ML-r2SCAN with HSE06's shift gives amorphous Co56Sc44 oxide (remark: a learned potential made the glass; this method failed a lab check) an estimated Tauc gap of 4.01 eV.
ML-r2SCAN with HSE06's shift predicts that amorphous Al76B16Si8 oxynitride with 58% N (remark: a learned potential made the glass; this method failed a lab check) has an estimated Tauc gap of 4.51 eV.